ML estimates for real and hypothetical materials (not first-principles results):

[ML-r2SCAN+rVV10] Ge₄₂As₁₁Te₃₅Se₁₂ glass (at.%) (remark: a learned potential made the glass): density (d) = 5.22 g/cm3
[ML-r2SCAN with HSE06's shift] amorphous Te43In7S50 (remark: a learned potential made the glass; this method failed a lab check): estimated Tauc-plot optical bandgap = 0.76 eV
[ML-r2SCAN+rVV10] As₄S₃₃Te₆Zn₉ (P2₁/m, no. 11), Va(Zn)× center, Zn-rich: ΔE_f = 2.81 eV
[ML-DFT-HSE06] Ba₂Ga₃La₄O₁₈Ti₂W (P3̄, no. 147): ΔE_f = -2.91 eV/atom
[ML-r2SCAN+rVV10] GeNa₈P₄ (Fd3̄m, no. 227), at 300 kelvin: monoisotopic lattice thermal conductivity = 1.70 W m⁻¹ K⁻¹
[ML-r2SCAN+rVV10] Nb(111)/Au(111) (remark: this method failed a lab check): work of separation = 3.56 J/m²
[an ML model of a dielectric-dependent hybrid + spin-orbit coupling] AgNb₀.₇₅Sb₀.₂₅O₃/Sr₀.₅Pb₀.₅TiO₃ heterojunction (substrate: SrTiO₃(001)) (remark: this method failed a lab check): CBM of Sr₀.₅Pb₀.₅TiO₃ relative to AgNb₀.₇₅Sb₀.₂₅O₃ = 0.54 eV
[ML-r2SCAN+rVV10] bilayer FeBr₂ (remark: this method failed a lab check): work of separation = 0.214 J/m²